ML-r²SCAN predicts that S in the Cu matrix (T = 400 K) has a ΔG_seg (bulk → GB) of -1.0 eV.
ML-r2SCAN+rVV10 with HSE06 band edges predicts that monolayer HfSe2 on HfTe2 (remark: this method failed a lab check) has a φBn of 0.3 eV.
ML-r²SCAN predicts that the (102) surface of PaCdSbO6 (Amm2) has a surface energy σ of 1.2 J/m2.
ML-r²SCAN gives Bi2Ti2O5S2 (P1) a low-frequency dielectric constant of 60.
ML-r²SCAN gives BaCa3Se2O2 (P-1) a low-frequency dielectric constant of 14.
ML-r2SCANh predicts that Sr3WO6 (P2_1/c) has a low-frequency dielectric constant of 21.
ML-r²SCAN gives KBaLaMoO6 (F-43m) a heat of formation of -2.8 eV/atom.
ML-r²SCAN gives AsAu3Si4 (P6_3mc) an incompressibility of 94 GPa.
ML-HSE06 predicts that LiCd2GaS4(102) surface (I-42m) (from the bulk band edges) has an IP of 6.9 eV.
ML-r2SCAN+rVV10 gives CsKPdBr4 (Pmmm) a conduction-band effective mass of 0.9 m_e.
ML-r2SCAN+D3 predicts that GeSiAsSe glass (atomic ratio Ge:Si:As:Se = 7:22:29:42) (remark: a learned potential made the glass) has a predicted band gap excluding tail states of 1.8 eV.
ML-r²SCAN predicts that Mg6Ir2Au (Fmmm) has a plasma frequency of 5.0 eV.
ML-r²SCAN gives Li2SrSnSe4(100) surface (I-4) an IP of 6.3 eV.
ML-r²SCAN predicts that Y2NiIr (Fm-3m) has an electrical resistivity at 300 K of 11 μΩ·cm.
ML-r2SCAN+rVV10 gives C4H5FO2 (P21/m) an incompressibility of 13 GPa.
ML-r²SCAN gives BaSc2Nb2MoO12 (P2_1/c) a conduction-band effective mass of 5 m_e.
ML-r²SCAN gives SrCaMg (Pnma) a plasma frequency of 3.1 eV.
ML-r2SCAN+U and HSE06 predicts that SrBaNiWO6 (Pc) has an electronic contribution to the dielectric constant of 4.4.
an ML model of the study of a defect (r2SCAN, against HSE06's band edges) gives interstitial B in GaNb3O9 (Pmc21) (remark: further charges may be stable) a mid-gap defect formation energy in the most favourable chemical-potential limit of -2.7 eV.
ML-r²SCAN predicts that the (102) surface of BaCaTiO4 (P21/m) has a surface energy σ of 0.6 J/m2.
ML-r²SCAN predicts that MgCoZn (Imma) has a predicted bandgap of 0.0 eV.
ML-r²SCAN gives Ti3AlN2 (P63/mmc) a rigidity modulus of 146 GPa.
ML-r²SCAN predicts that Er4Ir2PdGe4 (C2/m) has an electrical resistivity at 300 K of 71 μΩ·cm.
ML-r2SCAN with hybrid band edges predicts that Ti0.6Zr0.4O1.71N0.19 in contact with 4H-SiC (remark: a learned potential made the glass; this method failed a lab check) has an Ec(Ti0.6Zr0.4O1.71N0.19) - Ec(4H-SiC) of -0.5 eV.